TmTe in P63/mmc; ML-r2SCAN+rVV10; formation energy -1.5 eV/atom
Cr₄Ti₅GeS₁₈ in P1; ML-r2SCAN+U; formation energy -1.1 eV/atom
Ta₃Be₄Nb₁₂Ga₂Pd₉ in C2/m; ML-r2SCAN; formation energy -0.3 eV/atom
Cu24Ge7Se in P21; ML-r2SCAN; formation energy 0.0 eV/atom
barium titanium selenide Ba₂TiSe₄ in P2₁/c; ML-r2SCAN+rVV10; formation energy -1.9 eV/atom
Ca₂Y₁₀Ga₈Ag₆Pd in P4/mmm; ML-r2SCAN; formation energy -0.5 eV/atom
BaZr₃O₄F₆ in Fm3̄m; ML-r2SCAN; formation energy -3.9 eV/atom
Sb₄As₄PtPbSe₉ in R3̄m; ML-r2SCAN; formation energy -0.2 eV/atom